Machine-learning estimates, not calculations

When Fm-3m LaBi(100) on Pm-3m ErMg(100) is calculated with estimated r²SCAN+rVV10, the ideal work of separation (W_sep) is 1.51 J/m². When orthorhombic Sr3As4(010) covered by monoclinic ZrTe3(10-1) is calculated with estimated r²SCAN+rVV10 (remark: this method failed a lab check: work of separation), the ideal work of separation (W_sep) is 0.78 J/m². When tetragonal MgH2(101) covered by cubic LaZn(110) is calculated with estimated r²SCAN+rVV10 (remark: this method failed a lab check: work of separation), the ideal work of separation (W_sep) is 1.08 J/m². When rhombohedral AgScO2(0001) covered by orthorhombic Pd3B(010) is calculated with estimated r²SCAN+rVV10 (remark: this method failed a lab check: work of separation), the ideal work of separation (W_sep) is 2.46 J/m². When rhombohedral CaCN2(01-12) covered by cubic Pt(111) is calculated with estimated r²SCAN+rVV10 (remark: this method failed a lab check: work of separation), the ideal work of separation (W_sep) is 1.05 J/m². We ran estimated r²SCAN+rVV10 on cubic Co2FeSi(100) covered by hexagonal PtSn(10-10) and found that its ideal work of separation (W_sep) is 2.46 J/m². When tetragonal W2B(001) covered by tetragonal Pd4Se(110) is calculated with estimated r²SCAN+rVV10, the ideal work of separation (W_sep) is 5.08 J/m². When Fm-3m ThO2(111) on I-42d AgGaSe2(101) is calculated with estimated r²SCAN+rVV10, the ideal work of separation (W_sep) is 0.73 J/m². We ran estimated r²SCAN+rVV10 on cubic YH2(111) covered by hexagonal Ta2AlC(0001) and found that its ideal work of separation (W_sep) is 2.63 J/m². When cubic ZrO2(110) covered by cubic PdGa(100) is calculated with estimated r²SCAN+rVV10 (remark: this method failed a lab check: work of separation), the ideal work of separation (W_sep) is 1.17 J/m². We ran estimated r²SCAN+rVV10 on SnSe(100) (Pnma) covered by cubic VH2(111) (remark: this method failed a lab check: work of separation) and found that its ideal work of separation (W_sep) is 0.53 J/m². We ran estimated r²SCAN+rVV10 on orthorhombic BaCl2(100) covered by tetragonal TeO2(101) and found that its ideal work of separation (W_sep) is 0.6 J/m². When hexagonal Ho(10-11) covered by cubic YNi2(110) is calculated with estimated r²SCAN+rVV10, the ideal work of separation (W_sep) is 3.27 J/m². We ran estimated r²SCAN+rVV10 on Fd-3m ZrMo2(111) on P-6m2 MoC(10-10) and found that its ideal work of separation (W_sep) is 5.61 J/m². We ran estimated r²SCAN+rVV10 on Y(0001) in contact with β-YF3-structured YF3(001) (remark: this method failed a lab check: a work of adhesion's change between two substrates) and found that its separation work is 1.27 J/m². When tetragonal In(001) covered by cubic ScPt(111) is calculated with estimated r²SCAN+rVV10, the ideal work of separation (W_sep) is 2.39 J/m². We ran estimated r²SCAN+rVV10 on P6422 TaSi2(10-11) on P4/mmm FePd(101) and found that its ideal work of separation (W_sep) is 3.64 J/m². When cubic Ir(110) covered by cubic Mo3Ga(100) is calculated with estimated r²SCAN+rVV10, the ideal work of separation (W_sep) is 5.76 J/m². We ran estimated r²SCAN+rVV10 on cubic Li(111) covered by tetragonal Ta2B(001) and found that its ideal work of separation (W_sep) is 2.31 J/m². We ran estimated r²SCAN+rVV10 on cubic Au(110) covered by tetragonal NbAs(001) and found that its ideal work of separation (W_sep) is 3.4 J/m². When hexagonal YbSi2(11-21) covered by hexagonal Pt2Ge(10-10) is calculated with estimated r²SCAN+rVV10, the ideal work of separation (W_sep) is 3.2 J/m². We ran estimated r²SCAN+rVV10 on cubic PtAs2(110) covered by orthorhombic K2PtS2(011) and found that its ideal work of separation (W_sep) is 0.39 J/m². When tetragonal TiAl(001) covered by orthorhombic SrNbO3(100) is calculated with estimated r²SCAN+rVV10, the ideal work of separation (W_sep) is 2.82 J/m². When tetragonal NbP(101) covered by monoclinic TaSb2(001) is calculated with estimated r²SCAN+rVV10, the ideal work of separation (W_sep) is 2.98 J/m². When hexagonal VB2(10-11) covered by hexagonal V2AlC(0001) is calculated with estimated r²SCAN+rVV10, the ideal work of separation (W_sep) is 5.25 J/m². We ran estimated r²SCAN+rVV10 on cubic GaN(100) covered by TaN(10-10) (P-6m2) (remark: this method failed a lab check: work of separation) and found that its ideal work of separation (W_sep) is 1.87 J/m². We ran estimated r²SCAN+rVV10 on Cu3Au(111) in contact with orthorhombic perovskite-structured LaGaO3(120) (remark: this method failed a lab check: a work of adhesion's change between two substrates) and found that its separation work is 1.1 J/m². When hexagonal Ti(0001) covered by orthorhombic Ni2Ge(001) is calculated with estimated r²SCAN+rVV10, the ideal work of separation (W_sep) is 4.98 J/m². When tetragonal TaO2(110) covered by cubic Al(100) is calculated with estimated r²SCAN+rVV10, the ideal work of separation (W_sep) is 1.76 J/m². We ran estimated r²SCAN+rVV10 on tetragonal Sr3Ti2O7(001) covered by cubic CaO(100) and found that its ideal work of separation (W_sep) is 0.63 J/m². When Fm-3m ThN(100) on Fm-3m NaF(100) is calculated with estimated r²SCAN+rVV10 (remark: this method failed a lab check: work of separation), the ideal work of separation (W_sep) is 0.52 J/m². We ran estimated r²SCAN+rVV10 on cubic Pd(111) covered by hexagonal BaAg5(0001) and found that its ideal work of separation (W_sep) is 3 J/m².